According to ML-hybrid DFT (HSE06), C<sub>13</sub>H<sub>15</sub>Cl<sub>2</sub>NO<sub>3</sub>Ru [P-1, #2] (remark: without LO-TO splitting) has a highest zone-center phonon of 3238 cm⁻¹.
At the ML-r²SCAN+rVV10 level, Sr<sub>4</sub>Ge<sub>5</sub>Se<sub>6</sub> [P2<sub>1</sub>, #4] (remark: without LO-TO splitting) shows a highest zone-center phonon of 270 cm⁻¹.
According to ML-DFT (r2SCAN), Y<sub>4</sub>In<sub>6</sub>S<sub>15</sub> [P-1, #2] (remark: without LO-TO splitting) has a highest zone-center phonon of 363 cm⁻¹.
According to ML-DFT (r2SCAN), Al4Ge2Bi2Cl4O9F4 [P-1] (remark: without LO-TO splitting) has a highest zone-center phonon of 894 cm⁻¹.